Machine-learning estimates, not calculations

ScNi₂(110)/SrCN₂(011̄2) stack by estimated r2SCAN+rVV10 (remark: this method failed a lab check: work of separation) → interface separation energy 1.45 J m-2
Mo₃Si(100)/Tm(101̄0) stack by estimated r2SCAN+rVV10 → interface separation energy 3.47 J m-2
P6222 NbGe2(0001) on Fm-3m K2PdCl6(111) by estimated r2SCAN+rVV10 (remark: this method failed a lab check: work of separation) → interface separation energy 1.23 J m-2
Nb₂Se₃(101̄)/K₂PdCl₆(110) stack by estimated r2SCAN+rVV10 (remark: this method failed a lab check: work of separation) → interface separation energy 0.55 J m-2